Estimates, from a fitted model

# ML-estimated band gap [eV]; ML-estimated volume per atom [Å³]
LaTlCaSe4, 1.7 28.1
V₂O₂.₆S₀.₄, 0.31 10.65
InTl₁.₀₅Ag₀.₇Ga₅.₇₅Se₁₁, 2.0 26.2
AuCuTe₄, 0.12 26.3
Cs₂Al₀.₅₃Ga₀.₄₇Cl₅, 5.9 32.7
BaCr₂K₂O₈, 2.7 15.71
Al₄Se₇Sn, 2.9 26.0
BaHf0.11Ti0.89O3, 3.3 13.02
H₆Na₂S₆Sn, 3.0 17.77
Nd2GeZnO6, 4.6 11.76
Er₄O₂₄Sc₄Se₉, 4.3 15.01
Ge₂HgNa₁₁Sb₃Se₁₅, 1.9 26.0
Sm₀.₈In₃.₂Te₃O₄, 0.9 20.9
MoS₀.₃₇Se₁.₆₃, 1.6 19.70
Pb₀.₄Ba₁.₆HF₁₀P, 7.3 14.03
BaDyKO₃, 4.9 17.98
LaNa7Pt3Se8, 1.4 23.6
W₀.₈Mo₀.₂Te₂, 0.30 25.3
AsKP₂Te₆, 1.0 31.8
Rb3SbI8O24, 3.5 16.76
Br₁₂Cd₂Cs₄Se, 2.6 35.2
AlBNa₂S₄, 3.7 20.9
CoOF₀.₀₈Br₀.₉₂, 2.4 17.83
BaZrS0.12Se2.88, 1.2 27.5